Surrogate-model predictions

At the estimated r2SCAN+rVV10 level, CaF2 (111) deposited on K2Te (111) shows a W_sep of 0.21 J/m2.

According to estimated r2SCAN+rVV10, Nb3S4 (10-10) deposited on KBr (100) (remark: this method failed a lab check: work of separation) has a W_sep of 0.8 J/m2.